Approximate values: calculated results with some random noise added.

The approximate HSE06 + spin-orbit coupling result for the electron barrier from MgS0.1875Te0.8125 into Cd0.5625Mg0.4375Te of the MgS0.1875Te0.8125/Cd0.5625Mg0.4375Te heterojunction (substrate: CdTe(001)) is about -0.2 eV.
The short answer is that the approximate r2SCAN+rVV10 with HSE06 band edges p-SBH for ScRh3(111) deposited on ZnSiO3(100) (remark: this method failed a lab check: a barrier's change between two metals on one substrate) is about 3.98 eV.
The approximate HSE06 number for the binding energy of the complex for neutral defects (positive = bound) of Al on Ge's site next to Sb on Ge's site in rutile GeO2 (P42/mnm) is about 4.04 eV.
In the approximate HSE06 description of the Si(Hf)-Ta(Hf) associate in HfO2 (Pca21, orthorhombic), the (1+/2+) thermodynamic transition level above the valence band edge is about 0.91 eV.
This section concerns interstitial Zr diffusion in wurtzite GaN (P63mc, hexagonal, 2+ charge state), whose 2D migration barrier in the (0 0 1) plane in approximate r2SCAN is about 1.80 eV.
With approximate r2SCAN+rVV10 with HSE06 band edges, the hole barrier from B4C into ScPtSb for Cm B4C(010) on F-43m ScPtSb(110) is -1.45 eV.
